Surrogate-model predictions

| Formula | Functional | Remark | Work of separation [J m⁻²] |
|---|---|---|---|
| Rh2P(110) [Fm-3m] deposited on Al(100) [Fm-3m] | ML-estimated r2SCAN+rVV10 | - | 3.3 |
| Ta(100) [Im-3m] deposited on GeS(001) [Pnma] | ML-estimated r2SCAN+rVV10 | this method failed a lab check: work of separation | 3 |
| Fm-3m ZrB12(100) on F-43m BeSe(100) | ML-estimated r2SCAN+rVV10 | this method failed a lab check: work of separation | 1.8 |
| V-terminated V2AlC(0001) (211 MAX structure) with a Ca(001) overlayer | ML-estimated r2SCAN+rVV10 | this method has passed no lab check, and failed one on pairs that react | 2.1 |
| Ru2Si(010) [Pnma] deposited on BiSe2(100) [C2/m] | ML-estimated r2SCAN+rVV10 | this method failed a lab check: work of separation | 2.3 |
| Pt3Te4(0001) [R-3m] deposited on Pd2Si(10-10) [P-62m] | ML-estimated r2SCAN+rVV10 | - | 1.4 |
| Fd-3m Co3O4(110) on I4mm BaSrTi2O6(100) [perovskite (110)] | ML-estimated r2SCAN+rVV10 | - | 2.4 |
| Pd(111) [Fm-3m] deposited on Nb5Si3(110) [I4/mcm] | ML-estimated r2SCAN+rVV10 | - | 4.6 |
| Ir2P(110) [Fm-3m] deposited on NaTmS2(0001) [R-3m] | ML-estimated r2SCAN+rVV10 | this method failed a lab check: work of separation | 0.5 |
| NbN(10-11) [P-6m2] deposited on Rh2P(100) [Fm-3m] | ML-estimated r2SCAN+rVV10 | - | 4.8 |
| Nb2O5(100) [C2/c] deposited on CaMgC2O6(10-11) [R-3] | ML-estimated r2SCAN+rVV10 | - | 0.9 |
| Na(110) [Im-3m] deposited on SrNbO3(100) [Pnma] | ML-estimated r2SCAN+rVV10 | - | 0.7 |
| Y3Ge5(011) [Fdd2] deposited on TlBr(110) [Pm-3m] | ML-estimated r2SCAN+rVV10 | this method failed a lab check: work of separation | 0.8 |
| HoHg(100) [Pm-3m] deposited on BaMoO4(001) [I4_1/a] | ML-estimated r2SCAN+rVV10 | this method failed a lab check: work of separation | 2 |
| YPt3(111) [Pm-3m] deposited on MoO2(101) [P4_2/mnm] | ML-estimated r2SCAN+rVV10 | - | 2.7 |
| Li2CO3(001) (zabuyelite structure) with a Nb(110) overlayer | ML-estimated r2SCAN+rVV10 | this method failed a lab check: a work of adhesion's change between two substrates | 0.5 |
| Pb(111) [Fm-3m] deposited on Ti3O(0001) [P-31c] | ML-estimated r2SCAN+rVV10 | - | 2.5 |
| VRh3(110) [Pm-3m] deposited on ScPt(110) [Pm-3m] | ML-estimated r2SCAN+rVV10 | - | 3.9 |
| YB2(10-11) [P6/mmm] deposited on BiVO4(11-1) [C2/c] | ML-estimated r2SCAN+rVV10 | this method failed a lab check: work of separation | 2.5 |
| Ba(110) on CaO(110) (rock salt structure) | ML-estimated r2SCAN+rVV10 | this method failed a lab check: a work of adhesion's change between two substrates | 1.1 |
| YSi2(10-11) [P6/mmm] deposited on Pt(111) [Fm-3m] | ML-estimated r2SCAN+rVV10 | - | 3.8 |
| Ta2AlC(0001) [P6_3/mmc] deposited on Sr3P2O8(0001) [R-3m] | ML-estimated r2SCAN+rVV10 | this method failed a lab check: work of separation | 0.5 |
| TiSi2(001) [Cmcm] deposited on MoO2(001) [P4_2/mnm] | ML-estimated r2SCAN+rVV10 | - | 2.2 |
| Nb3Pt(111) [Pm-3n] deposited on Rh(111) [Fm-3m] | ML-estimated r2SCAN+rVV10 | - | 5 |
| Be(0001) on SrF2(111) (fluorite structure) | ML-estimated r2SCAN+rVV10 | this method failed a lab check: a work of adhesion's change between two substrates | 0.5 |
| Lu2Si2O7(110) [C2/m] deposited on RbLaO2(0001) [R-3m] | ML-estimated r2SCAN+rVV10 | - | 0.3 |
| Pnnm FeAs2(101) on Amm2 KNbO3(100) | ML-estimated r2SCAN+rVV10 | - | 0.4 |
| TaC(100) [Fm-3m] deposited on La2SiO5(010) [P2_1/c] | ML-estimated r2SCAN+rVV10 | this method failed a lab check: work of separation | 1.1 |
| YB4(110) [P4/mbm] deposited on RuAl2(101) [Fddd] | ML-estimated r2SCAN+rVV10 | this method failed a lab check: work of separation | 3.3 |
| Au(110) [Fm-3m] deposited on BeF2(10-10) [P3_121] | ML-estimated r2SCAN+rVV10 | this method failed a lab check: work of separation | 0.4 |
| LaSn3(111) [Pm-3m] deposited on Ba5Nb4O15(0001) [P-3m1] | ML-estimated r2SCAN+rVV10 | this method failed a lab check: work of separation | 0.6 |
| NiGe(001) [Pnma] deposited on HfGeO4(001) [I4_1/a] | ML-estimated r2SCAN+rVV10 | this method failed a lab check: work of separation | 0.6 |